Estimates for ideal, clean interfaces

cubic LaTe(100) on cubic Gd2Ti2O7(100) was studied in estimated r²SCAN+rVV10 (remark: this method failed a lab check: work of separation), where its work of separation W_sep equals 1.3 J/m².

cubic V3Sn(111) on cubic Ag(100) was studied in estimated r²SCAN+rVV10, where its work of separation W_sep equals 2.4 J/m².

cubic YAg(100) on tetragonal Zn3P2(001) was studied in estimated r²SCAN+rVV10 (remark: this method failed a lab check: work of separation), where its work of separation W_sep equals 2.6 J/m².

cubic V3Ge(110) on orthorhombic LaRh(010) was studied in estimated r²SCAN+rVV10, where its work of separation W_sep equals 2.8 J/m².

Within estimated r²SCAN+rVV10, P21/m HfTe3(001) on P3121 IrGe4(10-11) is found to have a work of separation W_sep of 0.5 J/m².

hexagonal Pd2Si(0001) on hexagonal Ti2GaN(0001) was studied in estimated r²SCAN+rVV10, where its work of separation W_sep equals 4.6 J/m².

Pm-3m TbMg(100) on P4/mmm TlAlF4(001) was studied in estimated r²SCAN+rVV10 (remark: this method failed a lab check: work of separation), where its work of separation W_sep equals 1.5 J/m².

an Al(001)/TiSi(110) stack was studied in estimated r²SCAN+rVV10 (remark: this method has passed no lab check, and failed one on pairs that react), where its work of separation W_sep equals 2.2 J/m².